Surrogate-model predictions

{"formula": "Pmc21 AlGaN2(100) [wurtzite (11-20)] on Pm-3m K3AuO(110)", "xc": "ML-estimated r2SCAN+rVV10", "W_sep [J/m2]": 0.9}
{"formula": "NiGe (001) (Pnma) on top of GeSb2Te4 (0001) (R-3m)", "xc": "ML-estimated r2SCAN+rVV10", "remark": "this method failed a lab check: work of separation", "W_sep [J/m2]": 0.6}
{"formula": "Na (100) (Im-3m) on top of Fe (111) (Im-3m)", "xc": "ML-estimated r2SCAN+rVV10", "W_sep [J/m2]": 1.2}
{"formula": "Fd-3m PrMg2(110) on P6/mmm HfB2(10-11)", "xc": "ML-estimated r2SCAN+rVV10", "W_sep [J/m2]": 2.8}
{"formula": "FeSi (100) (P213) on top of CdZnTe2 (001) (P-4m2) [zincblende (100)]", "xc": "ML-estimated r2SCAN+rVV10", "W_sep [J/m2]": 1.5}
{"formula": "Pm-3m Fe4N(110) on Fm-3m MgS(100)", "xc": "ML-estimated r2SCAN+rVV10", "remark": "this method failed a lab check: work of separation", "W_sep [J/m2]": 1.5}
{"formula": "Au (111) on a berlinite-type GaPO4 (01−12) substrate", "xc": "ML-estimated r2SCAN+rVV10", "remark": "this method failed a lab check: a work of adhesion's change between two substrates", "W_sep [J/m2]": 0.4}
{"formula": "P4/mbm V3B2(201) on P-4m2 AlGaAs2(112) [zincblende (110)]", "xc": "ML-estimated r2SCAN+rVV10", "remark": "this method failed a lab check: work of separation", "W_sep [J/m2]": 2.4}